Surrogate-model predictions

WO2(111) (tugarinovite structure) covered by La(001) was studied in estimated r2SCAN+rVV10 (remark: this method has passed no lab check, and failed one on pairs that react), where its interfacial cleavage energy equals 2.42 J/m^2.